Note: every value here is a machine-learned estimate of the named method's result; none was calculated or measured. Some random noise has been added.

This section concerns rock salt-type NaCl(110) covered first with C at 0.32 monolayer coverage and then with Mo(110) (remark: not checked against measurements), whose relaxed separation work (lower of the values for leaving the impurity on the film or on the substrate) in estimated r2SCAN is 0.53 J/m².
Note on an extra Sc atom between lattice sites next to one Zn atom in place of a host Ge atom in SiGe, ordered as zinc blende (the real alloy is random): pairing energy (isolated neutral defects minus neutral pair, positive if bound) with estimated HSE06 is 2.05 eV.
Within estimated r2SCAN, the relaxed film-substrate work of separation for the Ag(111)-on-Ta-ended TaN(10-12) (tungsten carbide structure) interface carrying an amount of Mn equivalent to 1/4 ML (remark: not checked against measurements) comes to 2.38 J/m².
Using estimated r2SCAN, we find that the relaxed interfacial work of separation for an interface holding a sheet density of 8.4e14 Mn atoms per cm² between Ti(0001) and rock salt-type HfC(001) (remark: not checked against measurements) is 3.88 J/m2.
For the nearest-neighbour configuration of the Zr_Si substitutional defect and substitutional Nb in Si (Fd-3m) (remark: all defects neutral), the estimated HSE06 defect-defect binding energy is 2.4 eV.
Density functional theory with estimated r2SCAN+rVV10 puts the work of adhesion (energy per area to part the interface into relaxed surfaces, leaving the impurity where the energy is lower) for Pd(111) on polar orthorhombic hafnia-type ZrO2(110) with Zr at a dose of 6.7e14 cm^-2 between them (remark: this method failed a lab check: a work of adhesion's change between two substrates) at 2.2 J/m2.
Our estimated HSE06 estimate of the complex binding energy (sum of the two neutral formation energies minus that of the neutral pair) for the first-neighbour pair formed by Br on the Ge sublattice and the Fe interstitial in SiGe (F-43m) is about 2.3 eV.
The estimated HSE06 data give the pair binding strength (energy by which the neutral pair lies below its separate neutral constituents) for a single Zr interstitial directly beside one Pd atom in an interstitial position in Si (Fd-3m) as 1.2 eV.
The value we adopt for the estimated r2SCAN work of adhesion (energy per area to part the interface into relaxed surfaces, leaving the impurity where the energy is lower) of the CuZn(110)/ZrN(001) (rock salt structure) stack with an amount of Cl equivalent to 0.12 ML between the layers (remark: not checked against measurements) is 0.5 J/m².
Estimated r2SCAN | Ag(001) on baddeleyite-type ZrO2(-111) with Si at a dose of 2.3e14 cm^-2 where the two meet (remark: not checked against measurements) | work of separation (relaxed separated slabs minus the joined interface, per unit area, with the impurity on its preferred side) | 0.6 J/m2
This section concerns Cd at a site normally held by Ge as a nearest neighbour of W substituting for Ge in SiGe (remark: all defects neutral), whose pair binding energy in estimated HSE06 is about 1.1 eV.
Note that the estimated r2SCAN work of separation (relaxed, with the impurity staying on whichever surface gives the lower energy) for the Pb(111)-on-Zr-ended 211 MAX-type Zr2SnC(0001) interface carrying Mn at a coverage of 0.43 ML (remark: not checked against measurements) is 2.3 J/m2.
In the case of the NiAl(110)/WSi-ended W5Si3(110) (W5Si3 structure) interface with 6.7 F atoms per square nanometre (remark: this method has passed no lab check, and failed one on pairs that react), the relaxed interfacial work of separation from estimated r2SCAN+rVV10 is 1.2 J/m2.
In the estimated HSE06 description of the 1NN complex of substitutional N on the Si site with Al at a site normally held by Si in SiGe, ordered as zinc blende (the real alloy is random), the defect-pair binding energy (all species neutral, positive for attraction) is 1.1 eV.
